Approximate values: calculated results with some random noise added.

The value we adopt for the approximate r²SCAN+rVV10 with HSE06 band edges CBM of the film relative to the substrate of a c-BN(110)/RaF₂(110) junction is 0.2 eV.
Density functional theory with approximate r2SCAN meta-GGA puts the charge-state transition level (0/-) referenced to the VBM for the barium-copper pair (Ba_Hf–Cuᵢ) in monoclinic hafnium oxide (P2₁/c) at about 2.5 eV.
The VBM of the bottom layer relative to the top layer for MgPSe3 on SnSe2 (remark: this method failed a lab check: barrier for holes), according to approximate r²SCAN+rVV10 with HSE06 band edges, is -0.08 eV.
Next is the junction between AlGaAs (Al fraction 0.375) and GaAs on a (110) GaAs substrate, where approximate HSE06 with spin–orbit coupling puts the VBM of the first layer relative to the second layer at about -0.26 eV.
For Ga on Si's site next to Ga on Si's site in alpha-quartz SiO2 (P3221), approximate PBE0 gives the complex binding energy (energy released on pairing) for Ga_Si⁰ + Ga_Si⁰ → (Ga_Si–Ga_Si)⁰ as about 0.78 eV.
Modelling the magnesium-fluorine pair (Mg_In–Fᵢ) in bixbyite indium oxide (Ia-3) (remark: Mg_In–F_i can rearrange into a lower defect) with approximate PBE0, one finds that the charge-state transition level (-/2-) referenced to the VBM is 1.7 eV.
